BaFGeN (R3m)
functional: ML-HSE06
birefringence magnitude: 0.359

Mg₁₂Sr₂Zn₇ (P6̄)
functional: ML-r2SCAN
optical reflectivity R at 633 nm: 77.1 %

Ba₃CoO₉V₂ (C2/m)
functional: ML-HSE06
electronic polarisability: 26.8 Å³ per formula unit

CuF₆MgSr (P3̄1c), absolute temperature 300 K
functional: ML-r2SCAN
percent of lattice heat conduction due to interband phonon tunneling: 17.3

BaNbSi2O7 (Cmcm)
functional: ML-r²SCAN+U and HSE06
refraction index: 1.77

B₄Ga₃O₁₂Tl (P2₁/c)
functional: ML-r²SCAN+SOC
CB spin-splitting coefficient α: 0.0000 eV Å

SrZnSbBr (R-3m)
functional: ML-r²SCAN+rVV10
E_form (SOC): -1.26 eV atom⁻¹

CuO₁₂Se₂Sr₆ (C2/m)
functional: ML-r2SCAN
vibrational free energy F_vib at T = 100 K: 51.6 meV atom⁻¹

V5Fe2O12 (C2/m)
functional: ML-r²SCAN+U shifted to the HSE06 gap
optical absorption edge at 1 μm⁻¹ (direct transitions only): 1.53 eV

As₃CaMn₇Pt₇Sr₂ (P4̄m2)
functional: ML-r2SCAN
resistivity scaling figure of merit ρλ for the best axis: 29.4 ×10⁻¹⁶ Ω m²

N₆NpTi₄ (Cmcm)
functional: ML-r2SCAN
D(EF): 0.303 per eV per atom

Al0.5625Ga0.4375As0.5Sb0.5/GaP on Al0.5Ga0.5Sb(001)
functional: ML-HSE06+SOC
estimated band gap Eg of GaP: 0.295 eV